Output of a DFT surrogate for materials that may not exist (not simulated directly).

Calculations on germanium vacancy (Vac_Ge) diffusion in ZrSi2-type HfGe2 (path: the easiest) with ML-r2SCAN on a learned potential's paths yield an E_m of 0.3 eV.

With ML-HSE06 on a learned potential's paths, we obtain for selenium interstitial migration in Y2Se3 [R-3m, rhombohedral] (path: the easiest) an E_m of 0.7 eV.

With ML-r2SCAN on a learned potential's paths, we obtain for Pa migration by the interstitial mechanism in LaPaN2Se [I4mm] (charge: 3, path: the easiest) an E_m of 1.2 eV.

Calculations on barium interstitial migration in Ba4HfTi3O12 [I4mm, tetragonal] (ion charge: 2, path: the easiest) with ML-r2SCAN on a learned potential's paths yield an E_m of 0.1 eV.

With ML-HSE06 on a learned potential's paths, we obtain for calcium interstitial migration in CaSnSi3O9 [P-6c2, hexagonal] (ion charge: 2, path: the easiest) an E_m of 2.1 eV.

Calculations on sulfur vacancy (Vac_S) diffusion in SnS [Pnma, orthorhombic] (ion charge: -2, path: the easiest) with ML-HSE06 on a learned potential's paths yield an E_m of 0.6 eV.

With ML-r2SCAN+rVV10 on a learned potential's paths, we obtain for polonium interstitial migration in MgCd3Po4 [P-43m, cubic] (path: the easiest) an E_m of 0.2 eV.

Calculations on titanium interstitial migration in YbPd2Ti3 [R-3m, rhombohedral] (path: the easiest) with ML-r2SCAN on a learned potential's paths yield an E_m of 0.4 eV.

With ML-HSE06 on a learned potential's paths, we obtain for gadolinium vacancy (Vac_Gd) diffusion in Gd2AsO2 [P-1, triclinic] (ion charge: 2, path: the easiest) an E_m of 1.9 eV.

With ML-HSE06 on a learned potential's paths, we obtain for oxygen vacancy (Vac_O) diffusion in Ba3RhO6 [C2/m, monoclinic] (ion charge: -2, path: the easiest) an E_m of 0.8 eV.

Calculations on indium vacancy (Vac_In) diffusion in MnInPO4 [Pna2_1, orthorhombic] (ion charge: 2, path: the easiest) with ML-r2SCAN+U on a learned potential's paths yield an E_m of 0.8 eV.

Calculations on boron interstitial migration in TaNiB [Cmcm, orthorhombic] (path: the easiest) with ML-r2SCAN on a learned potential's paths yield an E_m of 1.8 eV.

With ML-r2SCAN on a learned potential's paths, we obtain for Y migration by the vacancy mechanism in Ni3YAl2 [P4/mmm] (path: the easiest) an E_m of 1.1 eV.

With ML-r2SCAN+rVV10 on a learned potential's paths, we obtain for sulfur vacancy (Vac_S) diffusion in Bi2S3 [R-3c, rhombohedral] (ion charge: -2, path: the easiest) an E_m of 0.7 eV.

Calculations on fluorine interstitial migration in CsAsF4 [Cmc2_1, orthorhombic] (ion charge: -1, path: the easiest) with ML-HSE06 on a learned potential's paths yield an E_m of 0.2 eV.

With ML-HSE06 on a learned potential's paths, we obtain for germanium vacancy (Vac_Ge) diffusion in Sn3GeS8 [P-1, triclinic] (ion charge: 2, path: the easiest) an E_m of 1.4 eV.

Calculations on manganese interstitial migration in MnGeAs2 [I-42d, tetragonal] (ion charge: 3, path: the easiest) with ML-r2SCAN on a learned potential's paths yield an E_m of 0.6 eV.

Calculations on Sr migration by the vacancy mechanism in SrAu3Sn [P2/m] (path: the easiest) with ML-r2SCAN on a learned potential's paths yield an E_m of 1.4 eV.

Calculations on niobium interstitial migration in Nb5Bi4 [I4/m, tetragonal] (path: the easiest) with ML-r2SCAN on a learned potential's paths yield an E_m of 0.5 eV.

With ML-r2SCAN on a learned potential's paths, we obtain for manganese vacancy (Vac_Mn) diffusion in Mn13Ge3 [Pm-3m, cubic] (path: the easiest) an E_m of 0.6 eV.

Calculations on scandium vacancy (Vac_Sc) diffusion in ScRhP [Pnma, orthorhombic] (path: the easiest) with ML-r2SCAN on a learned potential's paths yield an E_m of 2.5 eV.

With ML-r2SCAN on a learned potential's paths, we obtain for silver vacancy (Vac_Ag) diffusion in AgAlS2 [I-42d, tetragonal] (ion charge: 1, path: the easiest) an E_m of 0.5 eV.

Calculations on fluorine vacancy (Vac_F) diffusion in NO2F [Aea2, orthorhombic] (ion charge: -1, path: the easiest) with ML-HSE06 on a learned potential's paths yield an E_m of 0.4 eV.

With ML-HSE06 on a learned potential's paths, we obtain for cesium vacancy (Vac_Cs) diffusion in CsBF4 [Pnma, orthorhombic] (ion charge: 1, path: the easiest) an E_m of 0.5 eV.

With ML-r2SCAN on a learned potential's paths, we obtain for vanadium vacancy (Va_V) diffusion in Mg2VO3 [Pmma, orthorhombic] (ion charge: 2, path: the easiest) an E_m of 1.8 eV.

With ML-r2SCAN on a learned potential's paths, we obtain for O migration by the vacancy mechanism in Zn2As2O7 [P21/c] (charge: 2, path: the easiest) an E_m of 0.8 eV.

Calculations on vanadium vacancy (Va_V) diffusion in V2Co21B6 [Fm-3m, cubic] (path: the easiest) with ML-r2SCAN on a learned potential's paths yield an E_m of 2.2 eV.

With ML-r2SCAN on a learned potential's paths, we obtain for nickel vacancy (Va_Ni) diffusion in VFe5Ni8 [Cmcm, orthorhombic] (path: the easiest) an E_m of 1.1 eV.

With ML-r2SCAN on a learned potential's paths, we obtain for oxygen interstitial migration in Sc2AlO [Cmcm, orthorhombic] (path: the easiest) an E_m of 1.3 eV.

Calculations on nitrogen interstitial migration in C13H18N2O5 [P2_1, monoclinic] (ion charge: 2, path: the easiest) with ML-HSE06 on a learned potential's paths yield an E_m of 0.8 eV.

Calculations on nickel interstitial migration in Zr2TiNi4Mo [P6_3/mmc, hexagonal] (path: the easiest) with ML-r2SCAN on a learned potential's paths yield an E_m of 0.7 eV.

With ML-r2SCAN on a learned potential's paths, we obtain for Sn migration by the interstitial mechanism in Th17Cd4Sn3As10Ir3 [P4/nmm] (path: the easiest) an E_m of 0.8 eV.